Estimates from a network trained on simulations for materials that may not exist (not first-principles results).

[ML-r2SCAN+rVV10] amorphous Si68Ca24Y8 oxynitride with 33% N (remark: a learned potential made the glass): mass density = 3.00 g/cm^3
[ML-r2SCAN meta-GGA] BNi(100) slab (Pnma): electron work function = 4.99 eV